Nd₂CuO₄ (I4cm, No. 108)
functional: ML-hybrid DFT (HSE06)
remark: 4f levels left out
predicted Eg: 2.7 eV

Si₃GaC₂ (P6₃/mmc, No. 194), gallium vacancy hopping, path: the easiest
functional: ML-r²SCAN on a learned potential's paths
migration energy: 1.2 eV

β-Al₀.₂₅In₀.₂₅Ga₁.₅O₃/β-Al₀.₅In₀.₅GaO₃ heterostructure (substrate: β-In₀.₅Ga₁.₅O₃(2̄01))
functional: an ML model of a dielectric-dependent hybrid with spin–orbit coupling
remark: this method failed a lab check
band offset VBM(first layer) − VBM(second layer): -0.2 eV

CrGe₃S₈F₄₈ (C2/m, No. 12)
functional: ML-r²SCAN+rVV10
enthalpy of formation: -2.1 eV per atom